A fitted model's guesses for possibly hypothetical materials (not calculations)

crystal & space group & case & theory & result \\
\hline
LiBaBS$_{3}$ & P2$_{1}$/c, monoclinic & absolute temperature 300 K & ML-DFT-r2SCAN & isotopically pure lattice thermal conductivity 0.90 W/(m K) \\
Cr2GePd3O12 & P21 & - & ML-DFT-r2SCAN & mean lattice thermal conductivity with one isotope of each element at 300 K by the Boltzmann equation in r2SCAN 18.8 W/(m K) \\
CaCuInSe$_{3}$ & Cmcm, orthorhombic & absolute temperature 300 K & ML-r²SCAN+rVV10 & isotopically pure lattice thermal conductivity 1.23 W/(m K) \\
BaCdO$_{2}$ & R-3m, rhombohedral & - & ML-DFT-r2SCAN & mean lattice thermal conductivity with one isotope of each element at 300 K by the Boltzmann equation in r2SCAN 3.20 W/(m K) \\
zinc thiochromite & Fd-3m, cubic & - & ML-DFT-r2SCAN & mean lattice thermal conductivity with one isotope of each element at 300 K by the Boltzmann equation in r2SCAN 23.2 W/(m K) \\
KCoV$_{2}$O$_{8}$ & P-3, trigonal & absolute temperature 300 K & ML-r²SCAN+U & isotopically pure lattice thermal conductivity 2.34 W/(m K) \\
BiCdS$_{2}$Br & Pnma, orthorhombic & absolute temperature 300 K & ML-DFT-r2SCAN & isotopically pure lattice thermal conductivity 0.94 W/(m K) \\
Mg$_{12}$Cd$_{4}$Se$_{15}$ & I-43m, cubic & - & ML-DFT-r2SCAN & mean lattice thermal conductivity with one isotope of each element at 300 K by the Boltzmann equation in r2SCAN 5.8 W/(m K) \\
K$_{4}$Hf$_{5}$O$_{12}$ & P-3m1, trigonal & absolute temperature 300 K & ML-DFT-r2SCAN & isotopically pure lattice thermal conductivity 4.3 W/(m K) \\
Sr$_{3}$In$_{2}$P$_{4}$ & Pnnm, orthorhombic & - & ML-r²SCAN+rVV10 & mean lattice thermal conductivity with one isotope of each element at 300 K by the Boltzmann equation in r2SCAN 3.11 W/(m K) \\
InGa3S4 & P1 & temperature: 300 & ML-r²SCAN+rVV10 & mean lattice thermal conductivity with one isotope of each element at 300 K by the Boltzmann equation in r2SCAN 7.4 W/(m K) \\
LiInTiS$_{4}$ & Imma, orthorhombic & absolute temperature 300 K & ML-DFT-r2SCAN & isotopically pure lattice thermal conductivity 2.32 W/(m K) \\